Rough figures, taken from calculations and perturbed at random

approximate HSE06 gives a Zn atom occupying an Al site beside a Zn_Al substitution in sapphire (Al2O3) an equilibrium binding energy at the valence band's top of -0.05 eV.
approximate HSE06 predicts that a Ga_Al substitution beside boron on the aluminum site in wurtzite AlN in P63mc has a binding energy for all-neutral constituents of 0.06 eV.
approximate HSE06 predicts that a nearest-neighbor pair of Na replacing a Mg atom and Ga substituting for Mg in MgO in Fm-3m has a reaction energy gain for Ga_Mg(-1) + Na_Mg(-1) → Ga_Mg–Na_Mg(-2) of -0.39 eV.
approximate HSE06 predicts that the Ge_Si-Cl_i pair in Si-I has an energy gain upon Ge_Si(0) + Cl_i(+1) → Ge_Si–Cl_i(+1) of 0 eV.